Surrogate-model predictions

Q: What does estimated r2SCAN+rVV10 give for O-terminated PtCoO2(0001) (delafossite type) with a Sr(001) overlayer (remark: this method has passed no lab check, and failed one on pairs that react)?
A: The work of separation is 4.38 J/m².

Task: estimate the estimated r2SCAN+rVV10 result for a NbB2(0001)/Ge2As2Te5(0001) stack (remark: this method failed a lab check: work of separation).
Answer: work of separation 2.14 J/m²

Q: What does estimated r2SCAN+rVV10 give for an OsAl2(110)/tetragonal GeO2(100) stack?
A: The work of separation is 1.74 J/m².

Q: What does estimated r2SCAN+rVV10 give for MoC(10−11) (tungsten carbide type) with a CoAl(110) overlayer (remark: this method has passed no lab check, and failed one on pairs that react)?
A: The work of separation is 3.7 J/m².

Task: estimate the estimated r2SCAN+rVV10 result for an In(101)/Si3Ge(110) [diamond structure (100)] stack (remark: this method failed a lab check: work of separation).
Answer: work of separation 1.66 J/m²

Task: estimate the estimated r2SCAN+rVV10 result for Pnnm NiSb2(101) on P-6m2 WC(10-10).
Answer: work of separation 2.07 J/m²

Q: What does estimated r2SCAN+rVV10 give for a V(100)/Mg(0001) stack?
A: The work of separation is 2.3 J/m².

Task: estimate the estimated r2SCAN+rVV10 result for Ti(0001) on IrSi(011) (MnP structure) (remark: this method has passed no lab check, and failed one on pairs that react).
Answer: work of separation 4.7 J/m²

Q: What does estimated r2SCAN+rVV10 give for a TiB2(0001)/ZrGe(110) stack?
A: The work of separation is 3.46 J/m².

Q: What does estimated r2SCAN+rVV10 give for I4/mcm W2B(001) on Pa-3 PdAs2(100)?
A: The work of separation is 3.4 J/m².

Task: estimate the estimated r2SCAN+rVV10 result for a MgSb2O6(001)/FeF2(001) stack.
Answer: work of separation 2.65 J/m²

Task: estimate the estimated r2SCAN+rVV10 result for a Mg(10-10)/NaHoS2(10-14) stack (remark: this method failed a lab check: work of separation).
Answer: work of separation 0.7 J/m²

Q: What does estimated r2SCAN+rVV10 give for a ScAlN2(100) [wurtzite (11-20)]/MgAl2O4(111) stack?
A: The work of separation is 3.14 J/m².

Task: estimate the estimated r2SCAN+rVV10 result for a Sr2NBr(0001)/Ag2SiS3(10-1) stack.
Answer: work of separation 0.42 J/m²

Task: estimate the estimated r2SCAN+rVV10 result for a Ni3Si(110)/trigonal SiO2(10-11) stack (remark: this method failed a lab check: work of separation).
Answer: work of separation 2.5 J/m²

Task: estimate the estimated r2SCAN+rVV10 result for LaGaO3(100) (orthorhombic perovskite type) with an Ir(111) overlayer (remark: this method failed a lab check: a work of adhesion's change between two substrates).
Answer: work of separation 1.49 J/m²

Q: What does estimated r2SCAN+rVV10 give for a K2S(111)/t-HfO2(100) stack?
A: The work of separation is 0.57 J/m².

Task: estimate the estimated r2SCAN+rVV10 result for an YZn(110)/MnIr(110) stack.
Answer: work of separation 3.58 J/m²

Q: What does estimated r2SCAN+rVV10 give for a Ti3Al(10-10)/PtGe2(010) stack?
A: The work of separation is 3.45 J/m².

Q: What does estimated r2SCAN+rVV10 give for Pm-3n V3Ge(111) on Pm-3m ScPd3(111)?
A: The work of separation is 3.47 J/m².

Q: What does estimated r2SCAN+rVV10 give for Fm-3m KH(100) on F-43m ZnSe(100)?
A: The work of separation is 0.81 J/m².